## cubic YNiBi(110) on top of tetragonal BiOF(001)
ML-r2SCAN+rVV10 with HSE06 band edges results
valence band discontinuity ΔE_v (positive if higher in YNiBi): 4.06 eV

## NdK3As2O6 [P-3, No. 147]
ML-r2SCAN results
E_form: -2.17 eV per atom

## Ti2GdLaO7 [Imma, No. 74], Gd/La site exchange, charge: 0
ML-r2SCAN results
energy required to interchange two atoms on nearby lattice sites: 0.01 eV

## trigonal Ge2As2Te5(0001) on top of orthorhombic Sr2Ta2O7(010), lattice match 2
ML-r2SCAN+rVV10 with HSE06 band edges results
valence band discontinuity ΔE_v (positive if higher in Ge2As2Te5): 2.60 eV